| formula | method | remark | static dielectric constant ε$_0$ |
|---|---|---|---|
| amorphous Ta35Si35Se30 | ML-r2SCAN | a learned potential made the glass | 16.8 |
| amorphous Si83Al17 oxynitride with 50% N | ML-r2SCAN | a learned potential made the glass | 6.88 |
| non-crystalline Si$_{0.89}$Al$_{0.11}$O$_x$N$_y$ (N/(N+O) = 0.6) | ML-r2SCAN | a learned potential made the glass | 7.15 |
| non-crystalline Zr$_{0.35}$Ta$_{0.26}$Pb$_{0.22}$Lu$_{0.17}$O$_{1.825}$ | ML-r2SCAN | a learned potential made the glass | 20.7 |
| amorphous Ge28S57Te15 | ML-r2SCAN | a learned potential made the glass | 7.8 |
| non-crystalline In$_{0.37}$Al$_{0.37}$Ga$_{0.26}$O$_{1.5}$ | ML-r2SCAN | a learned potential made the glass | 11.9 |
| non-crystalline Zr$_{0.58}$P$_{0.42}$O$_x$N$_y$ (N/(N+O) = 0.12) | ML-r2SCAN | a learned potential made the glass | 13.9 |
| amorphous Zn45Ga39Sn16 oxide | ML-r2SCAN | a learned potential made the glass | 13.0 |
| a-La₂O₃-PbO-TiO₂ (31.4 mol% TiO₂ and 25.8 mol% La₂O₃, balance PbO) | ML-r2SCAN | a learned potential made the glass | 22.5 |
| non-crystalline Si$_{0.63}$Ba$_{0.29}$Ge$_{0.08}$O$_{1.71}$ | ML-r2SCAN | a learned potential made the glass | 7.8 |
| non-crystalline Sc$_{0.66}$Si$_{0.25}$Sn$_{0.09}$O$_{1.67}$ | ML-r2SCAN | a learned potential made the glass | 14.1 |
| non-crystalline Al$_{0.67}$P$_{0.22}$Na$_{0.06}$Ba$_{0.05}$O$_{1.635}$ | ML-r2SCAN | a learned potential made the glass | 6.97 |